Output of a DFT surrogate

| Crystal | Symmetry | Case | Functional | Remark | Result |
|---|---|---|---|---|---|
| Cr₃FeBr₄O₄ | I4₁/a | - | ML-HSE06 | - | electronic polarisability 28.6 Å³ per formula unit |
| RuAl (110)–SnO₂ (101) interface | - | - | ML-r2SCAN+rVV10 | this method failed a lab check | work of adhesion (at most twice the metal's surface energy) 2.59 J/m² |
| Ta₃VSe₆ | P6₃22 | - | ML-r2SCAN+rVV10 | - | largest atomic moment 1.99 μB |
| Ba2LaZn3In12 | P6/mmm | - | ML-r2SCAN | - | reflectance (633 nm) 72.7 % |
| Pb₂LaSbO₆ | C2/c | - | ML-r2SCAN | - | strongest infrared line 334 cm-1 |
| Rb₂Zn(N₃)₄ | Pca2₁ | - | ML-r2SCAN shifted to the HSE06 gap | - | refractive index at 589 nm (along c) 1.66 |
| RhAlSi | P2₁/m | - | ML-r2SCAN | - | mean interband ε2 from 800 to 2500 nm 20.9 |
| BaGaTaO5 | C2/c | at 300 K | ML-r2SCAN | - | isochoric heat capacity 2.25 MJ/(m³ K) |
| TiIr₂Zn | Fm-3m | neutral iridium monovacancy | ML-r2SCAN | - | change of the net moment by a vacancy -0.003 μB |
| Mg3Rh2VIn3 | P4mm | - | ML-r2SCAN | - | formation energy with spin-orbit coupling -0.32 eV/atom |
| SrInSbS | Pca2₁ | - | ML-HSE06 | - | estimated least direct gap 1.22 eV |
| Li6WN4 | P42/nmc | - | ML-r2SCAN | - | electron mass (in the ab plane) 1.43 m_e |
| CuMgS₂ | P3m1 | - | ML-r2SCAN+rVV10 and r2SCAN | - | elastic constant (C12) 58 GPa |
| ScTi₃N | Pm-3m | - | ML-r2SCAN | - | reflectance (650 nm) 48.4 % |
| Bi₄Sc₃S₈ | C2/m | - | ML-r2SCAN | - | absorption of a small sphere in water (400 to 700 nm) 7.83 μm²/μm³ |
| NiMo₂O₇ | Pbcn | 300 K | ML-r2SCAN+U | - | isochoric heat capacity 2.44 MJ/(m³ K) |